In place of calculations or measurements, all entries below give a machine-learned model's estimate of what the named method would yield. Some random noise has been added.

The relaxed adhesion energy (work per area to split the interface, minimized over which surface keeps the impurity) that surrogate r2SCAN assigns to rutile-type SnO2(100) covered first with a sheet density of 9.9e14 B atoms per cm² and then with Ni(111) (remark: not checked against measurements) is 2.8 J/m2.
With exchange and correlation described by surrogate r2SCAN, the relaxed film-substrate work of separation for W(110) on rock salt-type CaO(110) with Ti at a coverage of 1/4 ML trapped beneath the film (remark: not checked against measurements) is 2.70 J/m².
The impurity-modified work of separation obtained with surrogate r2SCAN for Ag(111) in contact with NiSi2(111) (fluorite structure) across an interface containing 0.86 ML of F (remark: not checked against measurements) is about 0.2 J/m2.
Within surrogate r2SCAN+rVV10, the work of adhesion (energy per area to part the interface into relaxed surfaces, leaving the impurity where the energy is lower) for RuAl(110) bonded to rock salt-type TiC(001) with N at 4.0 atoms per nm² in between (remark: this method has passed no lab check, and failed one on pairs that react) comes to about 2.7 J/m².
